# Approximate values from a learned model for known or invented materials (not simulated directly)

ML-r2SCAN+rVV10 with HSE06 band edges run on film of LaTe(100) (Fm-3m) on SrMg2Sb2(0001) (P-3m1), lattice match 2 (remark: this method failed a lab check) finished: electron barrier = 0.27 eV
ML-r2SCAN+rVV10 with HSE06 band edges run on film of Pd(111) (Fm-3m) on SrAgP(0001) (P6_3/mmc) (remark: this method failed a lab check) finished: electron barrier = 1.04 eV
ML-r2SCAN+rVV10 with HSE06 band edges run on film of SrRuO3(100) (Pnma) on MoSe2(0001) (P6_3/mmc) (remark: this method failed a lab check) finished: electron barrier = 0.54 eV
ML-r2SCAN+rVV10 with HSE06 band edges run on Ccce AuSn4(110) on P63/mmc YSF(0001) (remark: this method failed a lab check) finished: electron barrier = 0.90 eV
ML-r2SCAN+rVV10 with HSE06 band edges run on Fm-3m TiN(100) on P-4m2 HgCdTe2(001) [zincblende (100)] (remark: this method failed a lab check) finished: electron barrier = -0.47 eV
ML-r2SCAN+rVV10 with HSE06 band edges run on film of Pt3Te4(0001) (R-3m) on PbSe(111) (Fm-3m) (remark: this method failed a lab check) finished: electron barrier = 0.38 eV
ML-r2SCAN+rVV10 with HSE06 band edges run on R32 Ni3Se2(10-11) on I41/amd LuVO4(110) (remark: this method failed a lab check) finished: electron barrier = 0.46 eV
ML-r2SCAN+rVV10 with HSE06 band edges run on R-3m Pt3Te4(0001) on P2/c YTaO4(001) (remark: this method failed a lab check) finished: electron barrier = 1.90 eV
ML-r2SCAN+rVV10 with HSE06 band edges run on film of Ru(0001) (P6_3/mmc) on ZnS(110) (F-43m) (remark: this method failed a lab check) finished: electron barrier = 0.91 eV
ML-r2SCAN+rVV10 with HSE06 band edges run on Pm-3m SrMg(111) on R-3c AlF3(01-12) (remark: this method failed a lab check) finished: electron barrier = 2.04 eV
ML-r2SCAN+rVV10 with HSE06 band edges run on Pm-3m Ni3Si(100) on C2/c LuNbO4(010) (remark: this method failed a lab check) finished: electron barrier = 0.89 eV
ML-r2SCAN+rVV10 with HSE06 band edges run on film of Pd3Sn(111) (Pm-3m) on BaWO4(001) (I4_1/a) (remark: this method failed a lab check) finished: electron barrier = 2.19 eV